Estimates, from a fitted model

For each compound: ML-estimated bulk modulus [GPa]; ML-estimated average volume per atom [Å³]; ML-estimated melting temperature [kelvin]; ML-estimated thermal conductivity [W/(cm K)]
LiSn2 39.0 23.5 669 0.250
Ti3Al0.4Ga0.6 111 16.65 1739 0.070
Ru3S8Ag4 93 17.92 1137 0.0212
CsZn13 [Fm-3c] 59 17.68 875 0.303
EuGe3N5 148 12.70 1690 0.116
Hf3GeC2 [No. 194] 201 14.49 2921 0.289
GdGa2O4 167 12.13 2002 0.061
TiCr2Ge2O7 109 11.59 1505 0.0227
RbB6 132 11.03 2089 0.380
Ba3ZnSi4O12 83 15.02 1711 0.0196
Dy2BaAl2O7 [No. 139] 167 11.89 2065 0.0340
YB2In [No. 166] 118 14.84 1984 0.346
TaBeP5O2 73 16.91 1343 0.054
Hg0.84Mg0.16O 63 15.35 987 0.0189
Ti3Si0.3Ge0.7C2 178 12.18 2467 0.332
V2Fe3 190 12.03 1619 0.149
ZrCoNiCu 158 13.52 1370 0.241
Ir0.73Nb0.27 310 14.77 2693 0.73
Y6Tl2Fe10Ge2S29 55 20.8 1302 0.0143
Mg3Ir2O7 179 10.44 1777 0.089
ZnGa4Se7 47.0 24.0 1353 0.0262
TaNb2Si3 201 15.33 2342 0.212
KAlGeO4 [No. 173] 55 15.11 1534 0.0296
ScAl2ClO6 93 12.38 1435 0.0385
MnCuBi 55 20.3 892 0.0268
AlMoO3 206 9.91 1899 0.098
Cr2Ga6Cu 95 15.06 930 0.130
PbBiHgDy4 62 28.0 1609 0.0215
Sc3Al3CrPbO13 132 11.96 1665 0.0287
Re2Ni 316 13.43 2278 0.399
C2O 12.9 13.21 552 0.123
Bi2TeF 48.7 27.3 775 0.0201